Q: What does an ML model of a dielectric-dependent hybrid with spin–orbit coupling give for LaAlO3/YAlO3 on PbHfO3(001) (remark: this method failed a lab check)?
A: The barrier height for electrons going from LaAlO3 to YAlO3 is 1.18 eV.

Q: What does an ML model of a dielectric-dependent hybrid with spin–orbit coupling give for a KSbS3/Ba0.5Ca0.5Zr0.75Ge0.25O3 heterostructure, pseudomorphic on LaScO3(001) (remark: this method failed a lab check)?
A: The barrier height for electrons going from KSbS3 to Ba0.5Ca0.5Zr0.75Ge0.25O3 is 2.52 eV.

Task: estimate the ML model of a dielectric-dependent hybrid with spin–orbit coupling result for Sr0.5Ca0.5Zr0.75Sn0.25O3/Ba0.5Sr0.5HfO3 on Y0.5Bi0.5Sc0.5Lu0.5O3(001) (remark: this method failed a lab check).
Answer: barrier height for electrons going from Sr0.5Ca0.5Zr0.75Sn0.25O3 to Ba0.5Sr0.5HfO3 -0.27 eV

Task: estimate the ML model of a dielectric-dependent hybrid with spin–orbit coupling result for a Ba0.5Pb0.5Hf0.25Sn0.75O3/YSc0.5Lu0.5O3 heterostructure, pseudomorphic on KTaO3(001) (remark: this method failed a lab check).
Answer: barrier height for electrons going from Ba0.5Pb0.5Hf0.25Sn0.75O3 to YSc0.5Lu0.5O3 2.86 eV

Task: estimate the ML model of a dielectric-dependent hybrid with spin–orbit coupling result for a KNbO3/PbHfO3 heterostructure, pseudomorphic on NdScO3(001) (remark: this method failed a lab check).
Answer: barrier height for electrons going from KNbO3 to PbHfO3 1.07 eV

Q: What does an ML model of a dielectric-dependent hybrid with spin–orbit coupling give for a BaHf0.5Ge0.5O3/PbZrO3 heterostructure, pseudomorphic on SrHf0.75Sn0.25O3(001) (remark: this method failed a lab check)?
A: The barrier height for electrons going from BaHf0.5Ge0.5O3 to PbZrO3 is -1.70 eV.

Task: estimate the ML model of a dielectric-dependent hybrid with spin–orbit coupling result for a β-(Al0.75Ga0.25)2O3/β-Ga2O3 heterostructure, pseudomorphic on β-Ga2O3(−201) (remark: this method failed a lab check).
Answer: barrier height for electrons going from β-Al1.5Ga0.5O3 to β-Ga2O3 -1.22 eV

Task: estimate the ML model of a dielectric-dependent hybrid with spin–orbit coupling result for a Ba0.5Sr0.5HfO3/K0.5Na0.5NbO3 heterostructure, pseudomorphic on Ba0.5Pb0.5HfO3(001) (remark: this method failed a lab check).
Answer: barrier height for electrons going from Ba0.5Sr0.5HfO3 to K0.5Na0.5NbO3 -2.63 eV

Q: What does an ML model of a dielectric-dependent hybrid with spin–orbit coupling give for a La0.5Bi0.5Al0.75Sc0.25O3/NaSbO3 heterostructure, pseudomorphic on GdScO3(001) (remark: this method failed a lab check)?
A: The barrier height for electrons going from La0.5Bi0.5Al0.75Sc0.25O3 to NaSbO3 is -2.10 eV.

Q: What does an ML model of a dielectric-dependent hybrid with spin–orbit coupling give for a KNbO3/NaTa0.5Sb0.5O3 heterostructure, pseudomorphic on Ba0.5Sr0.5TiO3(001) (remark: this method failed a lab check)?
A: The barrier height for electrons going from KNbO3 to NaTa0.5Sb0.5O3 is 1.54 eV.

Q: What does an ML model of a dielectric-dependent hybrid with spin–orbit coupling give for a β-(Al0.75Ga0.25)2O3/β-Al0.5In0.5GaO3 heterostructure, pseudomorphic on β-Ga2O3(001) (remark: this method failed a lab check)?
A: The barrier height for electrons going from β-Al1.5Ga0.5O3 to β-Al0.5In0.5GaO3 is -1.29 eV.

Task: estimate the ML model of a dielectric-dependent hybrid with spin–orbit coupling result for a β-Al0.75In0.5Ga0.75O3/β-(Al0.375Ga0.625)2O3 heterostructure, pseudomorphic on β-Al0.75In0.5Ga0.75O3(001) (remark: this method failed a lab check).
Answer: barrier height for electrons going from β-Al0.75In0.5Ga0.75O3 to β-Al0.75Ga1.25O3 0.44 eV

Task: estimate the ML model of a dielectric-dependent hybrid with spin–orbit coupling result for a β-(Al0.375Ga0.625)2O3/β-(Al0.75Ga0.25)2O3 heterostructure, pseudomorphic on β-Al1.25Ga0.75O3(−201) (remark: this method failed a lab check).
Answer: barrier height for electrons going from β-Al0.75Ga1.25O3 to β-Al1.5Ga0.5O3 0.68 eV

Task: estimate the ML model of a dielectric-dependent hybrid with spin–orbit coupling result for a β-AlGaO3/β-(Al0.375Ga0.625)2O3 heterostructure, pseudomorphic on β-Al0.25Ga1.75O3(001) (remark: this method failed a lab check).
Answer: barrier height for electrons going from β-AlGaO3 to β-Al0.75Ga1.25O3 -0.28 eV

Task: estimate the ML model of a dielectric-dependent hybrid with spin–orbit coupling result for a Ba0.5Ca0.5Sn0.5Ti0.5O3/KNbO3 heterostructure, pseudomorphic on GdScO3(001) (remark: this method failed a lab check).
Answer: barrier height for electrons going from Ba0.5Ca0.5Sn0.5Ti0.5O3 to KNbO3 -1.82 eV

Task: estimate the ML model of a dielectric-dependent hybrid with spin–orbit coupling result for a PbSn0.5Ti0.5O3/LaGa0.5Sc0.5O3 heterostructure, pseudomorphic on SrTiO3(001) (remark: this method failed a lab check).
Answer: barrier height for electrons going from PbSn0.5Ti0.5O3 to LaGa0.5Sc0.5O3 2.62 eV